Surrogate-model predictions

Compound  Space group  System  Method  Result
Si-I  -  substitutional magnesium next to substitutional carbon (Mg_Si–C_Si)  ML-HSE06  pair binding energy (positive if bound) for neutral pair from neutral constituents 1.08 eV
corundum (Al2O3)  -  substitutional nitrogen on the oxygen site next to substitutional silver on the aluminum site (N_O–Ag_Al)  ML-HSE06  pair binding energy (positive if bound) for Ag_Al^{×} + N_O^{•} ⇌ (Ag_Al–N_O)^{•} 2.81 eV
α-quartz O2Si  -  silicon interstitial next to substitutional magnesium on the silicon site (Si_i–Mg_Si)  ML-predicted HSE06  pair binding energy (positive if bound) for neutral pair from neutral constituents 8.43 eV
GaInO4Zn  P2/m  substitutional potassium on the indium site next to substitutional beryllium on the zinc site (K_In–Be_Zn), chemically ordered alloy  ML-estimated HSE06  pair binding energy (positive if bound) for EF at midgap 0.3 eV
ferroelectric orthorhombic HfO2  -  oxygen interstitial next to an interstitial lithium atom (O_i–Li_i)  surrogate HSE06  pair binding energy (positive if bound) for Li_i^{•} + O_i^{×} ⇌ (Li_i–O_i)^{•} 0.17 eV
2H-MoS2  P63/mmc  interstitial lithium atom next to substitutional tungsten on the molybdenum site (Li_i–W_Mo)  ML-HSE06  pair binding energy (positive if bound) for EF at the VBM -0.13 eV
3C-SiC  F-43m  H on Si's site next to Zr on C's site  ML-predicted HSE06  pair binding energy (positive if bound) for H_Si′ + Zr_C^{••} ⇌ (H_Si–Zr_C)^{•} 4.31 eV
beta-Ga2O3  C2/m  substitutional antimony on the gallium site next to substitutional molybdenum on the gallium site (Sb_Ga–Mo_Ga)  surrogate HSE06  pair binding energy (positive if bound) for Mo_Ga^{×} + Sb_Ga^{•} ⇌ (Mo_Ga–Sb_Ga)^{•} 0.14 eV
rhombohedral perovskite AlLaO3  -  substitutional tantalum on the aluminum site next to substitutional tin on the aluminum site (Ta_Al–Sn_Al)  surrogate HSE06  pair binding energy (positive if bound) for EF at midgap -0.18 eV
HfZrO4  Pc  K on Hf's site next to Ta on Hf's site, an ordered alloy  ML-predicted HSE06  pair binding energy (positive if bound) for K_Hf′′′ + Ta_Hf^{•} ⇌ (K_Hf–Ta_Hf)′′ 0.69 eV
c-In2O3  -  substitutional tungsten on the indium site next to substitutional carbon on the indium site (W_In–C_In)  surrogate HSE06  pair binding energy (positive if bound) for C_In^{•} + W_In^{•••} + e⁻ ⇌ (C_In–W_In)^{•••} 0.56 eV
c-BN  -  Sc on B's site next to Zn on B's site  ML-predicted HSE06  pair binding energy (positive if bound) for Sc_B^{×} + Zn_B^{•} ⇌ (Sc_B–Zn_B)^{•} 0.49 eV
monoclinic O2Zr  P21/c  oxygen interstitial next to an interstitial copper atom (O_i–Cu_i)  ML-HSE06  pair binding energy (positive if bound) for Cu_i′ + O_i′′ ⇌ (Cu_i–O_i)′′′ 0.09 eV